Surrogate-model predictions for possibly hypothetical materials:

| Crystal | Symmetry | Case | Method | Remark | Result |
|---|---|---|---|---|---|
| a-Tm0.6Al0.4O1.5/4H-SiC insulator-semiconductor interface | - | - | ML-r²SCAN with hybrid band edges | a learned potential made the glass; this method failed a lab check; 4f levels left out | conduction band offset of Tm0.6Al0.4O1.5 with respect to 4H-SiC 0.6 eV |
| a-HfO2 with a crystalline AlNb overlayer, with 7 O/nm² at the interface | - | - | ML-DFT (r2SCAN) | a learned potential made the glass | work of separation with slabs frozen at the interface geometry 2.7 J/m² |
| Y in Ni at 450 K | - | - | ML-DFT (r2SCAN) | - | free energy of grain boundary segregation -1.7 eV |
| Ag3C6Br2Cl4F5 | Pnma | - | ML-hybrid DFT (HSE06) | - | estimated band-gap energy 4.3 eV |
| amorphous La0.7Zr0.3O1N0.43 on GaN | - | - | ML-r²SCAN with hybrid band edges | a learned potential made the glass; this method failed a lab check | conduction band offset of La0.7Zr0.3O1N0.43 with respect to GaN 1.0 eV |
| P63/mmc K3Sb(0001) on R-3c LaAlO3(01-12) | - | - | ML-r²SCAN+rVV10 | this method failed a lab check | work of separation per unit area 1.0 J/m² |
| monoclinic Ca7Pm5Tl2Sn2Se4(001) | P2/m | - | ML-r²SCAN+rVV10 | - | surface energy γ 0.8 J/m² |
| triclinic K3Rb4MgIn4Br13 | P1 | - | ML-DFT (r2SCAN) | - | ε∞ (r2SCAN) 3.3 |
| triclinic KSnTaS5 | P-1 | - | ML-hybrid DFT (HSE06) | - | estimated band-gap energy 1.5 eV |
| amorphous arsenic-tellurium-selenium-sulfur (19 at.% As, 58 at.% Te, 12 at.% Se and 11 at.% S) | - | - | ML-hybrid DFT (HSE06) | a learned potential made the glass | estimated E_gap (excl. tail states) 1.4 eV |
| AlAs0.9375Sb0.0625/In0.8125Ga0.1875As0.75P0.25 on InP(001) | - | - | ML-HSE06 with spin–orbit coupling | this method failed a lab check | conduction band offset of In0.8125Ga0.1875As0.75P0.25 with respect to AlAs0.9375Sb0.0625 -0.7 eV |
| orthorhombic BaCeCuSe3(010) | Cmcm | - | ML-r²SCAN+rVV10 | - | valence band maximum below the vacuum level 2.0 eV |
| Sc4Ru3Ag | P4/mmm | (001) surface | ML-DFT (r2SCAN) | - | surface energy γ 1.3 J/m² |
| monoclinic CaMo2O7 | P21 | Nb dopant on a Mo site | an ML model of the study of a defect (r²SCAN, against HSE06's band edges) | further charges may be stable | mid-gap defect formation energy in the most favourable chemical-potential limit 2.4 eV |
| monoclinic ordered GeTe0.75S0.25 | P2/c | - | ML-DFT (r2SCAN) | - | hole effective mass 0.12 m_e |
| amorphous SiO2/HfO2 interface modified by an oxide layer of 50 at.% Al and 50 at.% Bi on a cation basis | - | - | ML-DFT (r2SCAN) | a learned potential made the glass; this method failed a lab check; the HfO2 is largely crystalline | threshold voltage shift -0.35 V |
| orthorhombic La7PaSe16 | Pmn21 | - | ML-r²SCAN+rVV10 | - | elastic shear modulus 37 GPa |
| monoclinic SrThNb2O8 | C2 | - | ML-DFT (r2SCAN) | - | elastic shear modulus 52 GPa |
| V2B3/Ga2AsP(001) interface | - | - | ML-r²SCAN with HSE06 band edges | this method failed a lab check | Schottky barrier Φn 1.0 eV |
| triclinic PdSCl2 | P-1 | - | an ML model of an optimally tuned hybrid with spin-orbit coupling | - | estimated band-gap energy 2.8 eV |
| cubic Al9Co3Ni18Sb3P | Fm-3m | - | ML-DFT (r2SCAN) | - | estimated band-gap energy 0.0 eV |
| amorphous Hf-Si-Al-O (cation ratio Hf:Si:Al = 60:24:16) | - | - | ML-DFT (r2SCAN) | a learned potential made the glass | static dielectric constant ε0 13 |
| a-HfO2 with a crystalline Nb3Ti overlayer | - | - | ML-DFT (r2SCAN) | a learned potential made the glass; this method failed a lab check | Φm,eff 3.7 eV |
| monoclinic Ba2LaTaO6 | P21/c | Zr dopant on a La site, at the defect's most favorable μ limit | ML-r²SCAN with HSE06 band edges | further charges may be stable | ΔHf (EF = E_VBM + Eg/2) -1.2 eV |